Properties predicted by machine learning for real and hypothetical materials:

Calculations on rhombohedral AsF3S4Sn3 (space group R3, No. 146) with ML-r²SCAN yield an electron effective mass of 1.40 m0.
Calculations on triclinic La(NO3)3·6H2O (space group P-1, No. 2) with ML-r2SCAN+rVV10 yield an electron effective mass of 19.5 m0.
Calculations on triclinic C28H46Li2N4 (space group P-1, No. 2) with ML-r2SCAN+rVV10 yield an electron effective mass of 5.8 m0.
Calculations on monoclinic F12Mg5Zn (space group C2/m, No. 12) with ML-r2SCAN+rVV10 yield an electron effective mass of 0.59 m0.
Calculations on monoclinic CuNa2O4Ti (space group C2/m, No. 12) with ML-r2SCAN+U yield an electron effective mass of 4.1 m0.
With ML-r2SCAN+rVV10, we obtain for cubic As5In3O12 (space group I-43m, No. 217) an electron effective mass of 1.00 m0.
Calculations on orthorhombic F12NiY2 (space group Pba2, No. 32) with ML-r2SCAN+U+rVV10 yield an electron effective mass of 6.6 m0.
With ML-r²SCAN, we obtain for orthorhombic CuKTb2Te4 (space group Cmcm, No. 63) an electron effective mass of 0.52 m0.